1. trigonal barium antimonate (P-31m), nitrogen incorporated on the oxygen sublattice (N_{O}), growth conditions giving the lowest defect formation energy: ML-r²SCAN with HSE06 band edges (remark: further charges may be stable) formation energy with the Fermi level at midgap 3.48 eV
2. tetragonal Ba3SrSc2Ta2O12 (P42/mcm), sodium incorporated on the strontium sublattice (Na_{Sr}), growth conditions giving the lowest defect formation energy: ML-r²SCAN with HSE06 band edges (remark: further charges may be stable) formation energy with the Fermi level at midgap -0.06 eV
3. rhombohedral ZnGaAsS (R3m), selenium incorporated on the arsenic sublattice (Se_{As}): an ML model of the study of a defect (r²SCAN, against HSE06's band edges) (remark: further charges may be stable) defect formation energy for a midgap Fermi level, minimized over the allowed atomic chemical potentials 0.43 eV
4. orthorhombic BaAu2GeS4 (I222), sulfur vacancy defect (Vac_{S}), growth conditions giving the lowest defect formation energy: ML-r²SCAN with HSE06 band edges (remark: further charges may be stable) formation energy with the Fermi level at midgap 1.31 eV
5. tetragonal Cu2ZnTiSe4 (I-42m), zinc-on-titanium antisite (Zn_{Ti}), growth conditions giving the lowest defect formation energy: ML-r²SCAN with HSE06 band edges (remark: further charges may be stable) formation energy with the Fermi level at midgap 0.83 eV
6. HgS2O7 (P21/c), S vacancy, in the growth that favours it most: ML-r²SCAN with HSE06 band edges (remark: further charges may be stable) formation energy with the Fermi level at midgap 5.40 eV
7. Mg3W2S9 (C2/c), interstitial H, in the growth that favours it most: ML-r²SCAN with HSE06 band edges (remark: further charges may be stable) formation energy with the Fermi level at midgap 1.03 eV
8. orthorhombic W2MoCl6 (Cmce), carbon interstitial defect (C_{i}): an ML model of the study of a defect (r²SCAN+rVV10, against HSE06's band edges) (remark: further charges may be stable) defect formation energy for a midgap Fermi level, minimized over the allowed atomic chemical potentials 3.53 eV
9. trigonal YCu2ScTe2Se2 (P3m1), hydrogen interstitial defect (H_{i}): an ML model of the study of a defect (r²SCAN, against HSE06's band edges) (remark: further charges may be stable) defect formation energy for a midgap Fermi level, minimized over the allowed atomic chemical potentials 1.30 eV
10. monoclinic scandium tantalate (C2/c), holmium incorporated on the oxygen sublattice (Ho_{O}), growth conditions giving the lowest defect formation energy: ML-r²SCAN with HSE06 band edges (remark: further charges may be stable) formation energy with the Fermi level at midgap 2.51 eV
11. triclinic ruthenium tetraphosphide (P-1), carbon incorporated on the phosphorus sublattice (C_{P}), growth conditions giving the lowest defect formation energy: ML-r²SCAN with HSE06 band edges (remark: further charges may be stable) formation energy with the Fermi level at midgap 1.96 eV
12. cinnabar-type mercury telluride, hydrogen interstitial defect (H_{i}): an ML model of the study of a defect (r²SCAN, against HSE06's band edges) (remark: further charges may be stable) defect formation energy for a midgap Fermi level, minimized over the allowed atomic chemical potentials 1.44 eV